Crystal  Space group  Theory  Plasma frequency [eV]
Sc6Ru5Cu intermetallic  Immm, No. 71  ML-r²SCAN  5.01
copper zinc antimonide (Cu5ZnSb)  P4/mmm, No. 123  ML-r²SCAN  7.14
Nb5WMo4 intermetallic  Cmc21, No. 36  ML-r²SCAN  7.22
yttrium magnesium silicide (Y4Mg3Si2)  Amm2, No. 38  ML-r²SCAN  2.23